Formula & Symmetry & Theory & High-frequency dielectric constant \\
\hline
BLiS$_2$ & R$\bar{3}$c & ML-HSE & 4.00 \\
SrAcFeTiO6 & P4/nmm & ML-PBE0 & 5.02 \\
INO$_3$ & P1 & ML-HSE & 3.78 \\
BLaLu$_2$O$_{12}$Si$_3$ & C2/m & ML-B3LYP & 3.02 \\